Properties predicted by machine learning for known or invented materials:

formula & symmetry & case & method & result \\
\hline
Ga2N2OZn & P3m1 & temperature: 300 & ML-DFT (r2SCAN) & mean lattice thermal conductivity with one isotope of each element at 300 K by the Boltzmann equation in r2SCAN 61 W/(m K) \\
lithium beryllium scandium selenide LiBe2ScSe4 & Pc & - & ML-r²SCAN+rVV10 & mean lattice thermal conductivity with one isotope of each element at 300 K by the Boltzmann equation in r2SCAN 6.9 W/(m K) \\
Ag4Ba3P2SSi2Te10 & Cm & temperature: 300 & ML-r²SCAN+rVV10 & mean lattice thermal conductivity with one isotope of each element at 300 K by the Boltzmann equation in r2SCAN 0.37 W/(m K) \\
As6Be5Ga5Ge5N9 & Cmmm & temperature: 300 & ML-DFT (r2SCAN) & mean lattice thermal conductivity with one isotope of each element at 300 K by the Boltzmann equation in r2SCAN 30.5 W/(m K) \\
GaGeP & Imm2 & - & ML-r²SCAN+rVV10 & mean lattice thermal conductivity with one isotope of each element at 300 K by the Boltzmann equation in r2SCAN 48 W/(m K) \\
AsCdPSe2SiZn2 & Pmm2 & temperature: 300 & ML-DFT (r2SCAN) & mean lattice thermal conductivity with one isotope of each element at 300 K by the Boltzmann equation in r2SCAN 8.4 W/(m K) \\
copper zirconium sulfide Cu4Zr7S16 & R3m & - & ML-r²SCAN+rVV10 & mean lattice thermal conductivity with one isotope of each element at 300 K by the Boltzmann equation in r2SCAN 2.76 W/(m K) \\
Mg5Se4Te & R3m & temp. 300 K & ML-DFT (r2SCAN) & isotopically pure lattice thermal conductivity 13.0 W/(m K) \\